Surrogate-model predictions (not calculations):

| Crystal | Symmetry | System | Theory | Remark | Result |
|---|---|---|---|---|---|
| MgAgAuAl | F$\bar{4}$3m | - | ML-DFT-r2SCAN | - | plasma frequency 7.95 eV |
| IrGe on ZnO(10-10) | - | - | ML-DFT-r2SCAN | - | interface energy 1.30 J/m^2 |
| CsCl-type NdHg(110) on a tetragonal SrCu$_2$O$_2$(100) substrate | - | - | ML-r²SCAN+rVV10 with HSE06 band edges | this method failed a lab check; 4f levels left out | n-SBH 0.80 eV |
| Rb3Sb | P63/mmc | Sn on Sb's site | ML-r²SCAN+rVV10 with HSE06 band edges | further charges may be stable | (1+/0) defect level above the top of the valence band 0.28 eV |
| Ni$_5$O$_4$Te | P6$_3$/mmc | - | ML-r²SCAN, quasi-harmonic to first order | - | r²SCAN orientation-averaged coefficient of linear thermal expansion at 300 K 12.8 ppm/°C |
| AgCoSiTe$_4$(010) | Cm | - | ML-DFT-r2SCAN | - | γ$_{surf}$ 0.38 J/m^2 |
| Sr$_2$Mg$_2$P$_3$ | C2/m | - | ML-r²SCAN+rVV10 | without LO-TO splitting | highest-frequency Γ mode without LO–TO splitting 400 cm-1 |
| junction between GaSb and Hg$_{0.125}$Mg$_{0.875}$Se$_{0.375}$Te$_{0.625}$ on a (001) InAs substrate | - | - | ML-HSE06 + SOC | this method failed a lab check | E$_v$(GaSb) - E$_v$(Hg$_{0.125}$Mg$_{0.875}$Se$_{0.375}$Te$_{0.625}$) 1.36 eV |